Mg<sub>2</sub>BaSeS<sub>2</sub>(010) surface (No. 36), from the bulk band edges
functional: ML-r²SCAN
electron affinity: 2.48 eV

cobalt(III) oxide (Co<sub>2</sub>O<sub>3</sub>) (No. 206), (111)-oriented surface, from the bulk band edges
functional: ML-r²SCAN
electron affinity: 5.03 eV

aluminum vanadate (AlVO<sub>4</sub>) (No. 141), (100)-oriented surface, from the bulk band edges
functional: ML-r²SCAN
electron affinity: 5.43 eV

SnZr<sub>3</sub>O<sub>7</sub>(100) surface (No. 11), from the bulk band edges
functional: ML-r²SCAN
electron affinity: 2.41 eV

Ti<sub>2</sub>Ru<sub>3</sub>Ge<sub>2</sub>(10-14) surface (No. 160), from the bulk band edges
functional: ML-HSE06
electron affinity: 3.43 eV

Sb<sub>2</sub>Ge<sub>2</sub>O<sub>7</sub>(20-1) surface (No. 12), from the bulk band edges
functional: ML-r²SCAN
electron affinity: 3.36 eV

MgBeO<sub>2</sub>(10-10) surface (No. 174), from the bulk band edges
functional: ML-HSE06
electron affinity: 0.82 eV

BiCr<sub>3</sub>S<sub>6</sub>(11-20) surface (No. 146), from the bulk band edges
functional: ML-HSE06
electron affinity: 4.67 eV

Hf<sub>6</sub>O<sub>11</sub>(010) surface (No. 25), from the bulk band edges
functional: ML-HSE06
electron affinity: 2.04 eV

ScInSeS (R3m), (10-17) surface, from the bulk band edges
functional: ML-HSE06
electron affinity: 3.58 eV

ZnSc<sub>2</sub>O<sub>4</sub>(10-1) surface (No. 15), from the bulk band edges
functional: ML-r²SCAN
electron affinity: 2.09 eV

lanarkite-type Pb<sub>2</sub>SeO<sub>5</sub>(11-1) surface, from the bulk band edges
functional: ML-r²SCAN
electron affinity: 2.72 eV